ZnAl2Pr7Li7S18(20-3) in P2_1 by ML-r2SCAN+rVV10 (remark: 4f levels left out) → E_vac − E_VBM 5.48 eV
amorphous Sn63B21As16 oxide by ML-r2SCAN with HSE06's shift (remark: a learned potential made the glass; this method failed a lab check) → predicted Tauc gap energy ET 2.87 eV